A fitted model's guesses for real and hypothetical materials

amorphous Ga<sub>7</sub>Ge<sub>38</sub>Si<sub>10</sub>Te<sub>45</sub> by ML-r2SCAN+D3 (remark: a learned potential made the glass) -> formation energy 0.03 eV/atom
amorphous Si40Sc23Ta22Al15 oxynitride with 23% N by ML-r2SCAN (remark: a learned potential made the glass) -> formation energy -2.63 eV/atom
amorphous Ge<sub>0.89</sub>Ti<sub>0.11</sub>O<sub>2</sub> by ML-r2SCAN (remark: a learned potential made the glass) -> formation energy -2.19 eV/atom
amorphous As13Ge31Se56 by ML-r2SCAN+D3 (remark: a learned potential made the glass) -> formation energy -0.12 eV/atom
amorphous Al<sub>2</sub>O<sub>3</sub>-Ta<sub>2</sub>O<sub>5</sub> (37 mol% Ta<sub>2</sub>O<sub>5</sub>, balance Al<sub>2</sub>O<sub>3</sub>) by ML-r2SCAN (remark: a learned potential made the glass) -> formation energy -3.05 eV/atom
amorphous Mg<sub>0.49</sub>Si<sub>0.32</sub>Ti<sub>0.11</sub>Y<sub>0.08</sub>O<sub>x</sub>N<sub>y</sub> (N/(N+O) = 0.4) by ML-r2SCAN (remark: a learned potential made the glass) -> formation energy -2.26 eV/atom
amorphous As<sub>36</sub>Ga<sub>20</sub>Se<sub>37</sub>Si<sub>7</sub> by ML-r2SCAN+D3 (remark: a learned potential made the glass) -> formation energy -0.26 eV/atom
amorphous As<sub>28</sub>Se<sub>66</sub>Si<sub>6</sub> by ML-r2SCAN+D3 (remark: a learned potential made the glass) -> formation energy -0.08 eV/atom
amorphous Ga<sub>19</sub>Ge<sub>26</sub>S<sub>55</sub> by ML-r2SCAN+D3 (remark: a learned potential made the glass) -> formation energy -0.40 eV/atom
amorphous Y<sub>2</sub>O<sub>3</sub>-Al<sub>2</sub>O<sub>3</sub>-SiO<sub>2</sub> (34.5 mol% Al<sub>2</sub>O<sub>3</sub> and 18.2 mol% SiO<sub>2</sub>, balance Y<sub>2</sub>O<sub>3</sub>) by ML-r2SCAN (remark: a learned potential made the glass) -> formation energy -3.46 eV/atom
amorphous Si<sub>0.82</sub>Sr<sub>0.18</sub>O<sub>x</sub>N<sub>y</sub> (N/(N+O) = 0.4) by ML-r2SCAN (remark: a learned potential made the glass) -> formation energy -2.19 eV/atom
amorphous Si<sub>0.45</sub>Ta<sub>0.41</sub>Y<sub>0.14</sub>O<sub>x</sub>N<sub>y</sub> (N/(N+O) = 0.29) by ML-r2SCAN (remark: a learned potential made the glass) -> formation energy -2.43 eV/atom